Estimated by a model fitted to DFT

| compound | symmetry | system | method | result |
|---|---|---|---|---|
| polar orthorhombic hafnium oxide | No. 29 | Si substitutional on Hf next to a W substitutional on Hf | estimated hybrid DFT (HSE06) | E_bind (Si_Hf× + W_Hf•• → (Si_Hf-W_Hf)••, positive if bound) 0.74 eV |
| monoclinic gallium oxide | - | Nb substitutional on Ga next to a Sr substitutional on Ga | estimated hybrid DFT (HSE06) | E_bind (Nb_Ga•• + Sr_Ga′ → (Nb_Ga-Sr_Ga)•, positive if bound) 1.03 eV |